Estimated by a model fitted to DFT

ML-predicted r2SCAN predicts that C on the B site paired with a B vacancy with charge 0 in BAs (zinc-blende) has a migration barrier of 3.73 eV.